Approximate values from a learned model for known or invented materials (not first-principles results)

ML-r²SCAN gives Al<sub>2</sub>Ga<sub>2</sub>AgSb<sub>2</sub>Au<sub>4</sub> (space group C2, no. 5) a formation energy of -0.19 eV per atom.
ML-r²SCAN gives Cs2Sb4O11 (space group C2/m) a formation energy of -1.67 eV per atom.
ML-r²SCAN predicts that Li<sub>3</sub>Tl<sub>3</sub>P<sub>6</sub>S<sub>7</sub>O<sub>14</sub> (space group P4/n, no. 85) has a formation energy of -1.67 eV per atom.
ML-HSE06 predicts that SrZn<sub>2</sub>As<sub>2</sub> (space group P-3m1, no. 164) has a formation energy of -0.82 eV per atom.
ML-r²SCAN gives SrEuBiO4 (space group Imma) a formation energy of -2.43 eV per atom.
ML-r²SCAN+rVV10 gives Na<sub>4</sub>Ni<sub>3</sub>SrPd<sub>4</sub>Ta<sub>4</sub>O<sub>24</sub> (space group R3m, no. 160) a formation energy of -1.98 eV per atom.
ML-r²SCAN predicts that La<sub>6</sub>Mn<sub>3</sub>B<sub>4</sub>Pd<sub>33</sub> (space group F-43m, no. 216) has a formation energy of -0.60 eV per atom.
ML-r²SCAN+rVV10 predicts that FrYSb<sub>2</sub>S<sub>7</sub> (space group C2, no. 5) has a formation energy of -0.94 eV per atom.
ML-r²SCAN predicts that Sc2Al2InAs5 (space group C2) has a formation energy of -0.77 eV per atom.
ML-r²SCAN gives USc<sub>6</sub>C<sub>6</sub> (space group P1, no. 1) a formation energy of -0.55 eV per atom.
ML-r²SCAN+rVV10 gives gadolinium diiodide (space group P-3m1, no. 164) a formation energy of -1.49 eV per atom.
ML-r²SCAN+rVV10 gives In<sub>3</sub>AsSe<sub>3</sub> (space group Pm, no. 6) a formation energy of -0.56 eV per atom.